Calculated results with some random noise added

When H migration by the interstitial mechanism in ZnTe [F-43m] (zinc-blende, charge +1) is calculated with approximate r2SCAN, the migration barrier (in all three dimensions) is 0.4 eV.
When the B interstitial with charge +1 in AlAs [F-43m] (zinc-blende) is calculated with approximate r2SCAN, the migration energy (in all three dimensions) is 0.53 eV.
We ran approximate r2SCAN on vacancy-mediated Ca_In (V_In partner), q = -4 in InP [F-43m] (zinc-blende) (remark: The guest and the vacancy have formal charges of one sign, so they may repel, and be kept together only by the definition) and found that its kinetic barrier to long-range diffusion (in all three dimensions) is 1.39 eV.
When the O interstitial in fcc Al is calculated with approximate r2SCAN, the migration barrier (in all three dimensions) is 1.15 eV.
When substitutional C on the O sublattice diffusing with a O vacancy [-2] in SiO2 (α-quartz) is calculated with approximate HSE06 (remark: The r2SCAN search in the smaller supercell gave a path whose top lies 0.4 eV above this path's highest saddle in that same cell; In r2SCAN a form with the empty site further from the guest, or the host further rearranged, lies up to 0.8 eV below the lowest compact form; The r2SCAN search in 72 sites also met a path whose top is at only about 4.2 eV; The lowest form's or the saddle's largest moves, in the smaller cell and then in HSE06, add up to over 0.8 Å, so HSE06's value is less sure), the migration barrier (along [0 0 1]) is 4.34 eV.
We ran approximate HSE06 on mobile interstitial In carrying total charge +1 in bixbyite Sc2O3 and found that its energy barrier for diffusion (excluding formation) (in all three dimensions) is 1.19 eV.
When Cl(i) with charge +1 in TiO2 [I41/amd] (anatase) is calculated with approximate r2SCAN, the migration barrier (within the (0 0 1) plane) is 1.2 eV.
When the +4 state of C in interstitial configuration in monoclinic HfO2 is calculated with approximate r2SCAN, the migration energy (along [0 0 1]) is 0.81 eV.
We ran approximate r2SCAN on In on interstitial sites in charge state +1 in ZrO2 (monoclinic) and found that its activation energy for migration (within the (1 0 0) plane) is 1.51 eV.
We ran approximate r2SCAN on mobile interstitial F, q = -1 in BN (zinc-blende) (remark: r2SCAN's barrier changed by -0.42 eV from the smaller supercell to the larger, so it may not be converged in the cell's size) and found that its rate-limiting migration barrier (in all three dimensions) is 1.37 eV.
When the +4 state of Zr on interstitial sites in rutile SnO2 is calculated with approximate r2SCAN, the migration energy (along [0 0 1]) is 1.44 eV.
We ran approximate r2SCAN on the +1 state of the interstitial Cl atom in GaN [P63mc] (wurtzite) and found that its rate-limiting migration barrier (in all three dimensions) is 0.84 eV.